Machine-learning estimates, not calculations

{"formula": "P6_3/mmc Co(10-11)/P6_3/mmc Zn(0001) stack", "xc": "ML-predicted r²SCAN+rVV10", "W_sep [J/m2]": 3.21}
{"formula": "Fe(110) coating on LaGaO3(010) (orthorhombic perovskite type)", "xc": "ML-predicted r²SCAN+rVV10", "remark": "this method failed a lab check: a work of adhesion's change between two substrates", "W_sep [J/m2]": 2.29}
{"formula": "Fm-3m TiN(100)/P-6m2 LiPd(10-10) stack", "xc": "ML-predicted r²SCAN+rVV10", "W_sep [J/m2]": 1.96}
{"formula": "Cmcm FeAl6(001)/Pmn2_1 Cu3PSe4(010) stack", "xc": "ML-predicted r²SCAN+rVV10", "remark": "this method failed a lab check: work of separation", "W_sep [J/m2]": 1.79}